## LaTeCl homobilayer
ML-r²SCAN+rVV10 results
remark: this method failed a lab check
work of separation: 0.29 J/m²

## FeGa$_{2}$Se$_{4}$ homobilayer
ML-r²SCAN+rVV10 results
remark: this method failed a lab check
work of separation: 0.26 J/m²

## LuPS$_{4}$ homobilayer
ML-r²SCAN+rVV10 results
remark: this method failed a lab check
work of separation: 0.23 J/m²

## VSe$_{2}$Br$_{2}$ homobilayer
ML-r²SCAN+rVV10 results
remark: this method failed a lab check
work of separation: 0.23 J/m²